Compound, Space group, Method, Remark, Result
amorphous O50H22Si28 at 2.115 g/cm³, -, ML-r2SCAN+rVV10, a learned potential made the glass, modulus of elasticity 59 GPa
Sr3V4Sn3, "P2_1/m, #11", ML-r2SCAN meta-GGA, -, formation energy per atom -0.31 eV/atom
P63/mmc BN(0001) on Pnma YScO3(110), -, ML-r2SCAN+rVV10, this method failed a lab check, work of separation per unit area 0.47 J/m²
amorphous Si77N23 at 2.565 g/cm³, -, ML-r2SCAN+rVV10, a learned potential made the glass, ΔEf -0.20 eV/atom